Machine-learning estimates, not calculations

Ti(0001)/TiB(101) stack
functional: ML-r²SCAN+rVV10
remark: this method has passed no lab check, and failed one on pairs that react
interfacial cleavage energy: 5.16 J/m2

Pna21 CdP2(100) on Pm-3m LaAlO3(110)
functional: ML-r²SCAN+rVV10
work of separation (WoS): 0.98 J/m2

Pd4Se(110) grown on Nb2O5(100)
functional: ML-r²SCAN+rVV10
remark: this method failed a lab check: work of separation
work of separation (WoS): 1.26 J/m2

ThTe(110) grown on NaI(100)
functional: ML-r²SCAN+rVV10
remark: this method failed a lab check: work of separation
work of separation (WoS): 0.4 J/m2

TaTe4(100) grown on VB(010)
functional: ML-r²SCAN+rVV10
work of separation (WoS): 2.29 J/m2

Ir2P(100) grown on CuGaS2(110)
functional: ML-r²SCAN+rVV10
remark: this method failed a lab check: work of separation
work of separation (WoS): 2.09 J/m2

Re(0001)/WSi2(101) stack
functional: ML-r²SCAN+rVV10
remark: this method has passed no lab check, and failed one on pairs that react
interfacial cleavage energy: 4.52 J/m2

NaHoS2(10-14) grown on KO(110)
functional: ML-r²SCAN+rVV10
work of separation (WoS): 0.68 J/m2

trigonal La2O3(0001) grown on CaMg2Bi2(0001)
functional: ML-r²SCAN+rVV10
work of separation (WoS): 1.2 J/m2

Y(0001)/Al-terminated V2AlC(0001) stack
functional: ML-r²SCAN+rVV10
remark: this method has passed no lab check, and failed one on pairs that react
interfacial cleavage energy: 2.75 J/m2

SrSn(010) grown on MgMoO4(110)
functional: ML-r²SCAN+rVV10
remark: this method failed a lab check: work of separation
work of separation (WoS): 0.57 J/m2

Pt2Ge(10-11) grown on Ru(10-10)
functional: ML-r²SCAN+rVV10
work of separation (WoS): 3.82 J/m2

Ir(110) grown on ZrSi2(010)
functional: ML-r²SCAN+rVV10
work of separation (WoS): 6.06 J/m2

CaAg(001) grown on Ag3Sn(001)
functional: ML-r²SCAN+rVV10
work of separation (WoS): 1.69 J/m2

LaCuO3(01-12) grown on AlAs(110)
functional: ML-r²SCAN+rVV10
remark: this method failed a lab check: work of separation
work of separation (WoS): 3.02 J/m2

Ni3C(10-14) grown on AuSn(10-11)
functional: ML-r²SCAN+rVV10
work of separation (WoS): 3.25 J/m2